compound, space group, method, bulk modulus [GPa]
Zr6InBi, "Amm2, no. 38", ML-r²SCAN, 98
PdAg63, "Fm-3m, no. 225", ML-r²SCAN, 105
LiAgMn2F10·2H2O, P1, ML-r²SCAN, 33
BaAu2Sn, R-3m, ML-r²SCAN, 52